- TiBr4 (C2/c, No. 15): ML-r²SCAN shifted to the HSE06 gap Abbe number 11.0
- C6H10IN3 (C2/c, No. 15): ML-r²SCAN+rVV10 shifted to the HSE06 gap Abbe number 20.1
- RaTiGeO5 (C2/c): ML-r²SCAN shifted to the HSE06 gap Abbe number 24.9
- BaLaCl5 (C2/c): ML-r²SCAN+U+rVV10 shifted to the HSE06 gap Abbe number 40.1